| formula | symmetry | case | theory | remark | result |
|---|---|---|---|---|---|
| Ni2Zn2O3(O2) | C2 | - | ML-r2SCAN+rVV10 | - | energy of formation -1.29 eV/atom |
| Sc₂Te₃ (scandium(III) telluride) | Fddd | Zr dopant on a Sc site (Zr_Sc) | ML-HSE06 | further charges may be stable | transition level above valence band (+1/0) 0.56 eV |
| Bi2ZnVO6 | Cm | - | ML-HSE06 | - | predicted band gap 2.66 eV |
| K1 Na1 O1 | P4/nmm | Cl dopant on an O site (Cl_O) | an ML model of the study of a defect (r2SCAN+rVV10, against HSE06's band edges) | further charges may be stable | defect's formation energy in mid-gap, under the growth that favours it 1.21 eV |
| (101) Ho2 Sc3 Se6 surface | C2/m | - | ML-r2SCAN | - | work function 3.14 eV |
| B2 TiRe(111) contact to monoclinic Al₂O₃(100) | - | - | ML-r2SCAN+rVV10 with HSE06 band edges | this method failed a lab check | electron barrier 1.98 eV |
| cubic MgAg(110) contact to trigonal BaMg₂P₂(0001) | - | - | ML-r2SCAN+rVV10 with HSE06 band edges | this method failed a lab check | electron barrier 0.42 eV |
| CaAl₂O₄ (monocalcium aluminate) | Pnma | N dopant on an O site (N_O) | an ML model of the study of a defect (r2SCAN, against HSE06's band edges) | further charges may be stable | defect's formation energy in mid-gap, under the growth that favours it 1.38 eV |
| (101̄0) Cr1 Fe1 O3 surface | R3̄ | from the bulk band edges | ML-r2SCAN+U | - | ionization energy 5.83 eV |
| F1 O2 Sc1 Sr1 | P4/mmm | - | ML-HSE06 | - | predicted band gap 5.00 eV |
| TlAgTcBr6 | P1 | - | ML-r2SCAN+rVV10 | - | mean electron mass 5.8 m_e |
| W₅Si₃/Ge(111) stack | - | - | ML-r2SCAN with HSE06 band edges | this method failed a lab check | electron barrier 0.65 eV |
| Sc(0001)/phosphorene monolayer | - | - | ML-r2SCAN+rVV10 | - | unrelaxed work of separation 4.81 J/m² |
| Ge2 La2 Pd1 | C2/m | - | ML-HSE06 | - | predicted band gap 0.00 eV |
| amorphous C37Al43Si15N5 at 2.921 g/cm³ | - | - | ML-r2SCAN | a learned potential made the glass | static dielectric constant 13.8 |
| Ba2 In4 S5 Se5 Sr2 | P2₁2₁2 | 300 K | ML-r2SCAN | - | isotopically pure lattice thermal conductivity 0.91 W/(m K) |
| Cu1 Si2 Sr2 | C2/m | - | ML-r2SCAN | - | predicted band gap 0.00 eV |
| Be3As2P4O18 | I222 | - | ML-r2SCAN+rVV10, averaged at 300 K | - | mean hole mass 8.2 mₑ |
| CuZn2AlS4 | I-42m | Rh on Zn's site | ML-r2SCAN with HSE06 band edges | further charges may be stable | transition level above valence band (0/-1) 1.94 eV |
| Mg2 O7 Ta2 | P2₁/c | Mg-on-Ta antisite defect (Mg_Ta) | ML-HSE06 | further charges may be stable | transition level above valence band (0/-1) 1.71 eV |
| Fm-3m LiCl(100) on Fm-3m PtIn2(111), fit 2 | - | - | ML-r2SCAN+rVV10 | this method failed a lab check | work of separation 0.32 J/m² |
| melt-quenched amorphous (B₂O₃)₀.₃₆₁(WO₃)₀.₆₃₉ | - | - | ML-r2SCAN | a learned potential made the glass | static dielectric constant 7.34 |
| MgIn2ZrO6 | R3 | - | ML-r2SCAN | - | mean electron mass 0.36 m_e |
| Ni8 Ru1 S10 Se5 | Fmmm | - | ML-r2SCAN+rVV10 | - | bulk modulus 93 GPa |
| BaTi/HfO₂ gate stack | - | - | ML-r2SCAN | a learned potential made the glass; this method failed a lab check | effective work function 3.27 eV |
| Sr3Ca2Sc4Zn3Ge3 | R3m | - | ML-r2SCAN | - | predicted band gap 0.00 eV |
| Se8 Sn3 Te1 | R3̄m | - | ML-HSE06 | - | predicted band gap 0.26 eV |
| Cd2 Cu1 In1 Sr1 | I4̄m2 | - | ML-r2SCAN | - | energy of formation -0.21 eV/atom |
| FeAl/GaAs(001) stack | - | - | ML-r2SCAN with HSE06 band edges | this method failed a lab check | electron barrier 0.51 eV |
| K₂B₄O₇ (potassium tetraborate) | P1̄ | - | ML-r2SCAN | - | hole mass 11.5 m_e |
| Al3 C3 La1 | P6̄m2 | Tm dopant on a La site (Tm_La) | an ML model of the study of a defect (r2SCAN, against HSE06's band edges) | further charges may be stable | defect's formation energy in mid-gap, under the growth that favours it 0.30 eV |
| amorphous Zn62Sn38 oxide | - | - | ML-r2SCAN+rVV10 | a learned potential made the glass | formation energy -1.65 eV/atom |